Estimates for ideal, clean interfaces

Q: What does ML-r2SCAN+rVV10 give for Pnma TiB(101) on I4/mcm Ta2Si(101)?
A: The work of separation is 4.79 J/m².

Task: estimate the ML-r2SCAN+rVV10 result for Ce(111)/CaWO$_{4}$(001) (remark: this method failed a lab check: a work of adhesion's change between two substrates).
Answer: work of separation 1.33 J/m²